# Approximate values from a learned model for real and hypothetical materials

an ML model of a dielectric-dependent hybrid+SOC predicts that Y0.5Bi0.5InO3/SrSnO3 on LaInO3(001) (remark: this method failed a lab check) has an E_v(first layer) - E_v(second layer) of 1.3 eV. an ML model of a dielectric-dependent hybrid+SOC gives the interface of LaScO3 with BaTiO3 on a (001) BiAl0.75Sc0.25O3 substrate (remark: this method failed a lab check) an E_v(first layer) - E_v(second layer) of -0.1 eV. an ML model of a dielectric-dependent hybrid+SOC predicts that β-Ga2O3/β-Al0.25Ga1.75O3 on β-Al1.25Ga0.75O3(001) (remark: this method failed a lab check) has an E_v(first layer) - E_v(second layer) of 0.0 eV. an ML model of a dielectric-dependent hybrid+SOC gives SrSnO3/SrTiO3 on K0.5Ag0.5NbO3(001) (remark: this method failed a lab check) an E_v(first layer) - E_v(second layer) of -1.0 eV. an ML model of a dielectric-dependent hybrid+SOC gives the interface of K0.5Ag0.5NbO3 with LaLu0.75Y0.25O3 on a (001) LSAT substrate (remark: this method failed a lab check) an E_v(first layer) - E_v(second layer) of 0.0 eV. an ML model of a dielectric-dependent hybrid+SOC predicts that the interface of SrHfO3 with BaTi0.25Ge0.75O3 on a (001) SrTiO3 substrate (remark: this method failed a lab check) has an E_v(first layer) - E_v(second layer) of -0.5 eV. an ML model of a dielectric-dependent hybrid+SOC gives the interface of β-(Al0.75Ga0.25)2O3 with β-AlIn0.5Ga0.5O3 on a (001) β-Al1.25In0.5Ga0.25O3 substrate (remark: this method failed a lab check) an E_v(first layer) - E_v(second layer) of -0.3 eV. an ML model of a dielectric-dependent hybrid+SOC predicts that the interface of Sr0.5Pb0.5HfO3 with LaSc0.75Y0.25O3 on a (001) NaTaO3 substrate (remark: this method failed a lab check) has an E_v(first layer) - E_v(second layer) of 0.7 eV. an ML model of a dielectric-dependent hybrid+SOC predicts that the interface of CaSnO3 with SrZr0.25Sn0.75O3 on a (001) KTa0.75Nb0.25O3 substrate (remark: this method failed a lab check) has an E_v(first layer) - E_v(second layer) of -0.1 eV. an ML model of a dielectric-dependent hybrid+SOC predicts that the interface of β-Al0.5In0.5GaO3 with β-Al0.5In0.25Sc1.25O3 on a (010) β-Al0.25Ga1.75O3 substrate (remark: this method failed a lab check) has an E_v(first layer) - E_v(second layer) of 0.2 eV. an ML model of a dielectric-dependent hybrid+SOC gives the interface of Ba0.5Ca0.5TiO3 with KTa0.5Nb0.5O3 on a (001) Ba0.5Ca0.5TiO3 substrate (remark: this method failed a lab check) an E_v(first layer) - E_v(second layer) of 0.3 eV. an ML model of a dielectric-dependent hybrid+SOC gives the interface of BaHf0.25Ti0.75O3 with Sr0.5Pb0.5ZrO3 on a (001) SrZr0.5Sn0.5O3 substrate (remark: this method failed a lab check) an E_v(first layer) - E_v(second layer) of -0.8 eV. an ML model of a dielectric-dependent hybrid+SOC gives the interface of β-AlGaO3 with β-Ga2O3 on a (010) β-Al1.25In0.25Ga0.5O3 substrate (remark: this method failed a lab check) an E_v(first layer) - E_v(second layer) of 0.0 eV. an ML model of a dielectric-dependent hybrid+SOC predicts that KNbO3/La0.5Y0.5ScO3 on NaNbO3(001) (remark: this method failed a lab check) has an E_v(first layer) - E_v(second layer) of -0.1 eV. an ML model of a dielectric-dependent hybrid+SOC gives the interface of LaAl0.75Sc0.25O3 with SrSnO3 on a (001) NaNbO3 substrate (remark: this method failed a lab check) an E_v(first layer) - E_v(second layer) of 0.7 eV. an ML model of a dielectric-dependent hybrid+SOC predicts that the interface of KTaO3 with BaGeO3 on a (001) BaZr0.5Ti0.5O3 substrate (remark: this method failed a lab check) has an E_v(first layer) - E_v(second layer) of -0.2 eV. an ML model of a dielectric-dependent hybrid+SOC predicts that the interface of LaAl0.5Lu0.5O3 with SrZr0.75Ti0.25O3 on a (001) SrTiO3 substrate (remark: this method failed a lab check) has an E_v(first layer) - E_v(second layer) of 0.6 eV. an ML model of a dielectric-dependent hybrid+SOC predicts that the interface of Ba0.5Pb0.5Hf0.25Sn0.75O3 with Ba0.5Ca0.5Hf0.75Ge0.25O3 on a (001) La0.5Y0.5ScO3 substrate (remark: this method failed a lab check) has an E_v(first layer) - E_v(second layer) of 0.6 eV. an ML model of a dielectric-dependent hybrid+SOC predicts that K0.5Ag0.5TaO3/SrHf0.25Sn0.75O3 on SrTiO3(001) (remark: this method failed a lab check) has an E_v(first layer) - E_v(second layer) of 0.9 eV. an ML model of a dielectric-dependent hybrid+SOC gives AgNbO3/SrZrO3 on KTa0.75Nb0.25O3(001) (remark: this method failed a lab check) an E_v(first layer) - E_v(second layer) of 1.2 eV. an ML model of a dielectric-dependent hybrid+SOC gives the interface of LaSc0.75In0.25O3 with SrTi0.25Ge0.75O3 on a (001) LaAl0.25Y0.75O3 substrate (remark: this method failed a lab check) an E_v(first layer) - E_v(second layer) of -0.3 eV. an ML model of a dielectric-dependent hybrid+SOC gives the interface of PbHfO3 with CaSnO3 on a (001) NaNbO3 substrate (remark: this method failed a lab check) an E_v(first layer) - E_v(second layer) of 1.7 eV. an ML model of a dielectric-dependent hybrid+SOC predicts that YScO3/NaSbO3 on LaGaO3(001) (remark: this method failed a lab check) has an E_v(first layer) - E_v(second layer) of 0.8 eV. an ML model of a dielectric-dependent hybrid+SOC predicts that β-In0.5Ga1.5O3/β-AlIn0.25Ga0.75O3 on β-AlIn0.25Ga0.75O3(−201) (remark: this method failed a lab check) has an E_v(first layer) - E_v(second layer) of 0.4 eV. an ML model of a dielectric-dependent hybrid+SOC predicts that the interface of La0.5Bi0.5AlO3 with KNbO3 on a (001) PbSnO3 substrate (remark: this method failed a lab check) has an E_v(first layer) - E_v(second layer) of 0.0 eV. an ML model of a dielectric-dependent hybrid+SOC gives the interface of β-(Al0.25Ga0.75)2O3 with β-(Al0.625Ga0.375)2O3 on a (010) β-Al0.75In0.5Ga0.75O3 substrate (remark: this method failed a lab check) an E_v(first layer) - E_v(second layer) of 0.2 eV. an ML model of a dielectric-dependent hybrid+SOC gives the interface of Na0.5Ag0.5TaO3 with PbHf0.75Ti0.25O3 on a (001) BaSnO3 substrate (remark: this method failed a lab check) an E_v(first layer) - E_v(second layer) of -0.4 eV. an ML model of a dielectric-dependent hybrid+SOC predicts that the interface of SrZr0.25Hf0.75O3 with Ba0.5Sr0.5HfO3 on a (001) KTaO3 substrate (remark: this method failed a lab check) has an E_v(first layer) - E_v(second layer) of 0.0 eV. an ML model of a dielectric-dependent hybrid+SOC gives the interface of β-(Al0.75Ga0.25)2O3 with β-AlIn0.5Ga0.5O3 on a (−201) β-AlGaO3 substrate (remark: this method failed a lab check) an E_v(first layer) - E_v(second layer) of -0.7 eV. an ML model of a dielectric-dependent hybrid+SOC gives the interface of β-Al0.5In0.25Ga1.25O3 with β-(Al0.75Ga0.25)2O3 on a (−201) β-Ga2O3 substrate (remark: this method failed a lab check) an E_v(first layer) - E_v(second layer) of 0.5 eV. an ML model of a dielectric-dependent hybrid+SOC gives the interface of BaTiO3 with NaTaO3 on a (001) GdScO3 substrate (remark: this method failed a lab check) an E_v(first layer) - E_v(second layer) of 0.5 eV. an ML model of a dielectric-dependent hybrid+SOC predicts that PbSnO3/LaSc0.25Y0.75O3 on BaZr0.75Ti0.25O3(001) (remark: this method failed a lab check) has an E_v(first layer) - E_v(second layer) of 0.5 eV.